orthorhombic Nb$_6$Mo$_5$Al (space group Immm) by ML-r²SCAN → Poisson ratio (ν) 0.332
orthorhombic Ti$_8$CuSn$_3$MoP$_3$ (space group Pmmn) by ML-r²SCAN → ħω_p (max) 2.88 eV
tetragonal K$_2$SrCa$_2$AgBi$_3$ (space group P$\bar{4}$) by ML-r2SCAN+rVV10 → electron effective mass in the ab plane 0.203 m_0
orthorhombic YbNiGe (space group Pnma) by ML-r²SCAN → worst-axis ρ$_{0λ}$ 23.7 ×10⁻¹⁶ Ω m²
orthorhombic Cs$_2$CdBrCl$_3$ (space group Immm) by ML-r2SCAN+rVV10 shifted to the HSE06 gap → estimated absorption onset relative to the band gap 0.360 eV
monoclinic Tl$_3$Bi$_2$SbSe$_6$ (space group C2/m) by ML-r2SCAN+rVV10 → amorphous limit of the lattice thermal conductivity 0.378 W m⁻¹ K⁻¹
YVO2(SeO3)2 (space group Aem2) by ML-HSE06 → sub-gap reflectivity R 0.118
Gd6Ge3Pt2Au (space group R-3m) by ML-r2SCAN+rVV10 → imaginary part of the interband dielectric function at 1.25 eV 20.1
Cu₂ZnGeS₄(001) [I4̄2m] on MgGeP₂(100) [I4̄2d] by ML-r2SCAN+rVV10 with HSE06 band edges → barrier height for electrons going from MgGeP$_2$ to Cu$_2$ZnGeS$_4$ -0.29 eV
tetragonal Zr$_2$TiSi$_2$ (space group P4/mbm) by ML-r²SCAN → Poisson ratio (ν) 0.211
Sb3Ir2 (space group I4/mmm) by ML-r2SCAN+rVV10 → V/N 21.1 Å³ per atom
orthorhombic Ga$_2$HfO$_5$ (space group Cmcm) by ML-r²SCAN → estimated band-gap energy (incl. SOC) 4.06 eV
Sr3CdPdO6 (space group R-3c) by ML-r²SCAN → total infrared intensity 6322 km/mol
hexagonal Nb$_2$S$_3$ (space group P6$_3$22) by ML-r²SCAN → gravimetric heat capacity at constant volume (298 K) 0.383 J g⁻¹ K⁻¹
orthorhombic YAuGe$_2$ (space group Cmcm) by ML-r²SCAN → reflectivity at the dip wavelength 51.9 %
rhombohedral NaTi$_2$(TaO$_4$)$_3$ (space group R$\bar{3}$c) by ML-r2SCAN + spin-orbit coupling → conduction-band spin-splitting coefficient α 0.0000 eV Å